Surrogate-model predictions

With surrogate r2SCAN+rVV10, we obtain for FeSe$_2$(010) [Pnnm] deposited on Ag$_2$GeO$_3$(010) [P2$_1$2$_1$2$_1$] a work of separation of 1.33 J/m².
With surrogate r2SCAN+rVV10, we obtain for MgSe$_2$(110) [Pa$\bar{3}$] deposited on K$_2$S(110) [Fm$\bar{3}$m] a work of separation of 0.65 J/m².